Estimates for ideal, clean interfaces

ML-estimated r2SCAN+rVV10 predicts that the Co<sub>2</sub>FeAl(110)/hexagonal YSi<sub>2</sub>(11-20) interface has a separation work of 2.99 J/m2.

ML-estimated r2SCAN+rVV10 predicts that Cc Cu2SiSe3(010) on P-3m1 Mg3Nb6O11(11-20) has a separation work of 1.17 J/m2.

ML-estimated r2SCAN+rVV10 gives Cmmm Ta5B6(010) on Fd-3m Y2Ti2O7(100) (remark: this method failed a lab check: work of separation) a separation work of 1.38 J/m2.

ML-estimated r2SCAN+rVV10 gives Al(001) on V-ended VB2(0001) (aluminium diboride structure) (remark: this method has passed no lab check, and failed one on pairs that react) an ideal work of separation (W<sub>sep</sub>) of 4.35 J/m2.

ML-estimated r2SCAN+rVV10 gives the ZnF<sub>2</sub>(100)/SnO<sub>2</sub>(100) interface a separation work of 2.4 J/m2.

ML-estimated r2SCAN+rVV10 predicts that Ce(001) on SrVO<sub>3</sub>(110) (remark: this method has passed no lab check, and failed one on pairs that react) has an ideal work of separation (W<sub>sep</sub>) of 2.75 J/m2.

ML-estimated r2SCAN+rVV10 predicts that the Pt<sub>3</sub>Si(110)/Gd<sub>2</sub>BiO<sub>2</sub>(103) interface has a separation work of 1.93 J/m2.

ML-estimated r2SCAN+rVV10 gives Fm-3m MgO(100) on I-42m Cu2CdSnTe4(001) a separation work of 0.39 J/m2.